Q: What does ML-DFT-r2SCAN give for BaLaAg2 (P4/mmm)?
A: The elastic stiffness constant C13 is 28 GPa.

Q: What does ML-DFT-r2SCAN give for Sr3La6Sb2Os3Pd4 (P-3m1)?
A: The elastic stiffness constant C13 is 39 GPa.

Q: What does ML-DFT-r2SCAN give for LiSc2TaN4 (Fmm2)?
A: The elastic stiffness constant C13 is 90 GPa.

Q: What does ML-DFT-r2SCAN give for Ca5Ni17Ge8 (Amm2)?
A: The elastic stiffness constant C13 is 91 GPa.